Machine-learning estimates for real and hypothetical materials.

RbGaSeS in Cc by ML-r2SCAN → maximum effective transverse piezoelectric coefficient e$_{31}$,f 0.211 C m⁻²